Learned estimates of DFT results (not simulated directly).

## Co2BeB2 (P4/mbm)
ML-r²SCAN results
C_abs/V of a small sphere in water (400–700 nm): 15.1 μm²/μm³

## Sc3SbTe3 (Pm-3m)
ML-r²SCAN results
C_abs/V of a small sphere in water (400–700 nm): 11.7 μm²/μm³

## Hf2TaCr5B2 (P4/mbm)
ML-r²SCAN results
C_abs/V of a small sphere in water (400–700 nm): 9.9 μm²/μm³

## LaCu2Ge2 (P4/mmm)
ML-r²SCAN results
C_abs/V of a small sphere in water (400–700 nm): 15.6 μm²/μm³

## ScP (Fm-3m)
ML-r2SCAN+rVV10 results
C_abs/V of a small sphere in water (400–700 nm): 12.3 μm²/μm³

## SrNi3P (P4mm)
ML-r²SCAN results
C_abs/V of a small sphere in water (400–700 nm): 24.1 μm²/μm³

## Sr3Ca3YTl5Cu4 (C2/m)
ML-r²SCAN results
C_abs/V of a small sphere in water (400–700 nm): 27.2 μm²/μm³

## Mg5Ga12Al2 (C2/m)
ML-r²SCAN results
C_abs/V of a small sphere in water (400–700 nm): 5.94 μm²/μm³

## AgCSe2 (Cm)
ML-r2SCAN+rVV10 results
C_abs/V of a small sphere in water (400–700 nm): 12.6 μm²/μm³

## MgW (Pmmn)
ML-r²SCAN results
C_abs/V of a small sphere in water (400–700 nm): 10.5 μm²/μm³

## InTaRh4 (F-43m)
ML-r²SCAN results
C_abs/V of a small sphere in water (400–700 nm): 9.5 μm²/μm³

## AlMnB4 (Immm)
ML-r²SCAN results
C_abs/V of a small sphere in water (400–700 nm): 13.3 μm²/μm³

## VMo7 (P4/mmm)
ML-r²SCAN results
C_abs/V of a small sphere in water (400–700 nm): 9.5 μm²/μm³

## ScZn2Ni2GeRuRh (P-6m2)
ML-r²SCAN results
C_abs/V of a small sphere in water (400–700 nm): 15.1 μm²/μm³

## RuCu2Mn (P4/mbm)
ML-r²SCAN results
C_abs/V of a small sphere in water (400–700 nm): 10.7 μm²/μm³

## Sr2Si3 (Cmce)
ML-r²SCAN results
C_abs/V of a small sphere in water (400–700 nm): 15.0 μm²/μm³